Estimates, from a fitted model

compound | ML-estimated band gap [electron volts]
Ga₀.₈₇Sb₁.₁₃Se₀.₀₁₅ = 0.59
ZrPO₄ = 4.00
Ag₁.₈Ba₆Sn₅.₂S₁₆ = 1.97
Zn₀.₇₅Ca₃.₂₅EuB₃O₁₀ = 3.46
C₀.₈N₀.₂ = 3.22
Cs2SeO3 = 4.96
Ag2Ge2Hg3S8 = 2.03
Ge₀.₉Sn₀.₁S = 1.51
Mg₀.₉₄Sr₀.₀₆Te = 3.42
KRbSnSe3 = 2.17
Sc(CuS)₃ = 1.14
CuP₃ = 1.28
BN₀.₉₉S₀.₀₁ = 5.95
AgDyMgTe3 = 1.39
Rb1.54Cu1.4Hf6.6O16 = 2.87
BaSi₇P₁₀ = 1.32